Machine-learning estimates, not calculations

We ran surrogate r2SCAN+rVV10 on Rh(111) deposited on S-terminated Ti<sub>2</sub>SC(0001) (remark: this method has passed no lab check, and failed one on pairs that react) and found that its work of separation is 2.32 J/m².
When AgGaS<sub>2</sub>(110) grown on CaNb<sub>2</sub>O<sub>4</sub>(010) is calculated with surrogate r2SCAN+rVV10, the work of separation is 1.14 J/m².
When Pd(001) on La2O3(0001) (A-type sesquioxide structure) is calculated with surrogate r2SCAN+rVV10 (remark: this method failed a lab check: a work of adhesion's change between two substrates), the work of separation is 1.33 J/m².
When Tm(0001) grown on ZrRu(110) is calculated with surrogate r2SCAN+rVV10, the work of separation is 3.4 J/m².